Within an ML model of the study of a defect (r2SCAN, against HSE06's band edges, with one trapped carrier's self-interaction removed), the Na_{Sr} defect in Sr3B2N4 (#65) (remark: further charges may be stable) is found to have a defect formation energy for a midgap Fermi level, minimized over the allowed atomic chemical potentials of 1.35 eV.

The V_{O} defect in Ga3Co3Bi2B8O24 (#155) (in the growth that favours it most) was studied in ML-r2SCAN with HSE06 band edges (remark: further charges may be stable), where its defect formation energy at mid-gap equals 2.02 eV.

La on Ca's site in CaS (Fm-3m) (in the growth that favours it most) was studied in ML-r2SCAN with HSE06 band edges (remark: further charges may be stable), where its defect formation energy at mid-gap equals -0.87 eV.

Within an ML model of the study of a defect (r2SCAN, against HSE06's band edges), the H_{i} defect in LiSbOS (#29) (remark: further charges may be stable) is found to have a defect formation energy for a midgap Fermi level, minimized over the allowed atomic chemical potentials of 0.97 eV.

Sc on Zr's site in ZrSnS3 (Pnma) (in the growth that favours it most) was studied in ML-r2SCAN+rVV10 with HSE06 band edges (remark: further charges may be stable), where its defect formation energy at mid-gap equals 0.29 eV.

The H_{i} defect in Cu2ZnSnS4 (#82) (in the growth that favours it most) was studied in ML-r2SCAN with HSE06 band edges (remark: further charges may be stable), where its defect formation energy at mid-gap equals 1.53 eV.

Within an ML model of the study of a defect (r2SCAN, against HSE06's band edges), interstitial Au in ScRhTe (F-43m) (remark: further charges may be stable) is found to have a defect formation energy for a midgap Fermi level, minimized over the allowed atomic chemical potentials of 2.58 eV.

Within ML-r2SCAN with HSE06 band edges, interstitial Mn in CsKAl6O4N4 (P-421m) (in the growth that favours it most) (remark: further charges may be stable) is found to have a defect formation energy at mid-gap of 2.81 eV.

Within ML-r2SCAN with HSE06 band edges, Cd on Zn's site in Cd2ZnS3 (Cmc21) (in the growth that favours it most) (remark: further charges may be stable) is found to have a defect formation energy at mid-gap of 0.03 eV.

Within ML-r2SCAN+rVV10 with HSE06 band edges, I on S's site in HgCd2Te2S (Cmc21) (in the growth that favours it most) (remark: further charges may be stable) is found to have a defect formation energy at mid-gap of 0.42 eV.

The Eu_{Y} defect in YMo2SbO9 (#15) (in the growth that favours it most) was studied in ML-r2SCAN with HSE06 band edges (remark: further charges may be stable), where its defect formation energy at mid-gap equals 0.37 eV.

The Mg_{Ag} defect in Ag2MgSnS4 (#186) (in the growth that favours it most) was studied in ML-r2SCAN+rVV10 with HSE06 band edges (remark: further charges may be stable), where its defect formation energy at mid-gap equals 0.22 eV.